amorphous silicon scandium oxynitride (Si0.61Sc0.39O0.94N0.576) was studied in ML-DFT-r2SCAN (remark: a learned potential made the glass), where its estimated gap with tail states equals 3.10 eV. amorphous Si0.44Ta0.38Y0.18Ox was studied in ML-DFT-HSE06 (remark: a learned potential made the glass), where its estimated gap with tail states equals 5.08 eV. Within ML-r2SCAN+D3, amorphous S0.92Ge0.08 (remark: a learned potential made the glass) is found to have an estimated gap without tail states of 2.51 eV. Within ML-DFT-r2SCAN, amorphous Si81Al19 oxide (remark: a learned potential made the glass) is found to have an estimated gap with tail states of 5.01 eV. amorphous S0.52Sb0.33Ge0.15 was studied in ML-DFT-HSE06 (remark: a learned potential made the glass), where its estimated gap without tail states equals 2.04 eV. amorphous silicon yttrium oxynitride (Si0.83Y0.17O1.59N0.217) was studied in ML-DFT-HSE06 (remark: a learned potential made the glass), where its estimated gap with tail states equals 5.00 eV. Within ML-DFT-HSE06, amorphous Se0.5Ga0.37Al0.13 (remark: a learned potential made the glass) is found to have an estimated gap without tail states of 2.69 eV. amorphous As19Ge9Ga7Te65 was studied in ML-DFT-HSE06 (remark: a learned potential made the glass), where its estimated gap without tail states equals 1.33 eV.